Values estimated by a neural network for known or invented materials.

Pt3AgSn2 (Cmmm), (100) surface | ML-r2SCAN | H adsorption energy (r2SCAN): -0.45 eV
(101) tetragonal NbRh surface (P4/mmm) | ML-BEEF-vdW, on RPBE's structures | E_ads of OH (BEEF-vdW): -1.52 eV
(0001) rhombohedral Al3S4 surface (R-3m) | ML-r2SCAN | S adsorption energy (r2SCAN): 0.99 eV
Fe4Ga (P-1), (001) surface | an ML model of the study of adsorption in HSE06+D4 (starting from r2SCAN's structures) | OH adsorption energy (HSE06+D4): -0.68 eV
HfAl12 (Im-3), (110) surface | ML-r2SCAN | Cl adsorption energy (r2SCAN): -1.73 eV
(11-22) hexagonal V64AgSi31C32 surface (P-6m2) | an ML model of the study of adsorption in HSE06+D4 (starting from r2SCAN's structures) | O adsorption energy (HSE06+D4): -1.98 eV
(100) orthorhombic Ir2Rh3Au2 surface (Pnma) | ML-r2SCAN | H2O adsorption energy (r2SCAN): -0.32 eV
CoPt (P-6m2), (0001) surface | ML-RPBE | energy of carbon adsorption with the revised Perdew–Burke–Ernzerhof (RPBE) functional: 2.68 eV
(101) monoclinic CaCuSnS2 surface (Pm) | ML-RPBE | energy of hydrogen adsorption with the revised Perdew–Burke–Ernzerhof (RPBE) functional: 0.13 eV
(103) tetragonal VGaAl2 surface (I4/mmm) | ML-RPBE | energy of hydrogen adsorption with the revised Perdew–Burke–Ernzerhof (RPBE) functional: -0.21 eV
(211) cubic Rh surface (I-43m) | ML-r2SCAN | S adsorption energy (r2SCAN): -2.50 eV
(111) tetragonal VZnAl2 surface (P4/mmm) | ML-RPBE | DFT-RPBE OH adsorption energy: -0.73 eV